Formula & Symmetry & System & Method & Remark & Result \\
\hline
Ag2CaIn2 & Pnma, No. 62 & - & ML-DFT (r2SCAN) & - & compression modulus 56 GPa \\
monolayer GeS contacted by NiAl(110) & - & - & ML-r2SCAN+rVV10 & - & unrelaxed separation energy per unit area 1.31 J/m^2 \\
melt-quenched amorphous Y2O3-Ga2O3 (molar ratio 58:42) & - & - & ML-r2SCAN+rVV10 & a learned potential made the glass & ΔE_form -3.09 eV/atom \\
Cu12OTe8 & F-43m, No. 216 & (110) facet & ML-RPBE & - & E_ad of Cl using RPBE -0.26 eV \\
PdScV4 & Cmcm, No. 63 & - & ML-DFT (r2SCAN) & - & G 48.8 GPa \\
Ti4CuGa11 & I4/mmm & - & ML-DFT (r2SCAN) & - & compression modulus 116 GPa \\
Al2SiO5 & I-43m & - & ML-r2SCAN, without spin-orbit coupling, over all directions & - & average electron effective mass 0.51 m₀ \\
CoK2O4Si & Pca2_1, No. 29 & - & ML-hybrid DFT (HSE06) & - & estimated VBM–CBM gap 4.18 eV \\
SrTa2O6 & Imma & Sr on O's site & ML-hybrid DFT (HSE06) & further charges may be stable & (0/1−) charge transition level above the VBM 4.10 eV \\
LaScO3/Ba0.5Sr0.5Zr0.5Sn0.5O3 interface, coherently strained to (001)-oriented CaSnO3 & - & - & an ML model of a dielectric-dependent hybrid + SOC & this method failed a lab check & conduction band step from LaScO3 to Ba0.5Sr0.5Zr0.5Sn0.5O3 -0.04 eV \\
Li(110) in contact with KMgF3(110) & - & - & ML-r2SCAN+rVV10 & this method failed a lab check & work of separation 0.65 J/m^2 \\
Au2Br25Fe3Tl10 & C2/m, No. 12 & - & ML-r2SCAN+rVV10 & - & average electron effective mass 5.8 m₀ \\
SmOI & R-3m & - & ML-r2SCAN and r2SCAN+rVV10 & - & static ε_r 9.4 \\
elemental bismuth-II & - & dilute Ga impurity & ML-r2SCAN+rVV10 & - & solution enthalpy referenced to the pure solute element 0.42 eV \\
TbYAg2S4 & Cmm2 & Y on Tb's site, in the growth that favours it most & ML-r2SCAN with HSE06 band edges & further charges may be stable & formation energy ΔE_f with the Fermi level at the center of the bandgap -0.02 eV \\
K2La8O8Te5 & I4/mmm, No. 139 & - & ML-DFT (r2SCAN) & - & formation energy per atom -3.01 eV/atom \\
BiLiO4Si & Ibca, No. 73 & - & ML-r2SCAN+U & - & average electron effective mass 0.83 m₀ \\
La6WSe12 & R-3 & F on Se's site & ML-r2SCAN with HSE06 band edges & further charges may be stable & (1+/0) charge transition level above the VBM 1.05 eV \\
C12H8B2I2 & C2/m & - & ML-r2SCAN+rVV10 & without LO-TO splitting & ω_max(Γ) 3185 cm-1 \\
V(110) in contact with ZnF2(110) & - & - & ML-r2SCAN+rVV10 with HSE06 band edges & - & n-SBH 1.34 eV \\
BaGe2O5 & Cmce & Si on Ge's site & ML-r2SCAN with HSE06 band edges & further charges may be stable & (0/1−) charge transition level above the VBM 4.30 eV \\
AsO8Pb3 & Immm, No. 71 & - & ML-r2SCAN, from the Fermi surface & - & mean free-carrier plasma frequency ω_pl 2.49 eV \\
AcBi2Na3S6 & C2/m, No. 12 & absolute temperature 300 K & ML-r2SCAN+rVV10 & - & monoisotopic lattice thermal conductivity 1.31 W/m-K \\
Rh2Sn–c-BN(001) interface & - & - & ML-r2SCAN with HSE06 band edges & this method failed a lab check & n-SBH 3.68 eV \\